Surrogate-model predictions

HfO2 (space group Pca21), Nb on Hf's site next to a vacancy of O by ML-hybrid DFT (HSE06) (remark: shallow levels aren't counted) => (3-/4-) thermodynamic transition level above the valence band edge 5.62 eV